# Estimates from a network trained on simulations for materials that may not exist (not calculations)

We ran ML-hybrid DFT (HSE06) on BaTi(CoO3)2 (R-3c) and found that its predicted band gap is 3.6 eV. We ran ML-DFT (r2SCAN) on RuIr₃O₈(110) surface (Immm) and found that its work function is 5.8 eV. We ran ML-hybrid DFT (HSE06) on ZrScGaAu (Pccm) and found that its predicted band gap is 0.0 eV. When the hexagonal Ni₃N (112̄1)/hexagonal MgTe (112̄0) interface is calculated with ML-r2SCAN+rVV10 with HSE06 band edges (remark: this method failed a lab check), the electron barrier is 1.3 eV.